Estimated by a model fitted to DFT

Formula, Case, Theory, Migration barrier [eV]
bixbyite Y2O3, mobile interstitial Cl with charge +1, surrogate HSE06, 1.79